Surrogate-model predictions

Task: estimate the ML-estimated r2SCAN+rVV10 result for hexagonal ZrNi3(10-10)/hexagonal Hf2S(10-12).
Answer: work of separation 4.23 J/m2

Q: What does ML-estimated r2SCAN+rVV10 give for CsCl-type TbZn(110)/cubic ScAl3(110)?
A: The work of separation is 2.22 J/m2.